Estimates only: a machine-learned model predicted what each named method would give, and no value below is a calculation or measurement. Some random noise has been added.

Next is a single N atom replacing Si at the boundary between Si (100) and a film of Y3Au2 (remark: an idealized interface), where surrogate r2SCAN meta-GGA puts the segregation energy (negative when the best interface site is more stable than a site inside the semiconductor) at about -3.5 eV.
For the segregation energy (energy change on moving the dopant from inside the semiconductor to its most stable interface site) of an interstitial Sc atom at the interface between PtZn and Si (100) (remark: an idealized interface), surrogate r2SCAN meta-GGA yields about -2.1 eV.
For a system consisting of Mo3Ge on Ge (100) with Ni at an interstitial site at the interface (remark: an idealized interface), the surrogate r2SCAN meta-GGA interface segregation energy is -2.06 eV.
The predicted segregation energy (minimum dopant energy over interface sites minus its energy within the semiconductor) for the GdSi/Ge (110) interface with the Zn-on-Ge substitution (remark: an idealized interface), using surrogate r2SCAN meta-GGA, is about -1.1 eV.
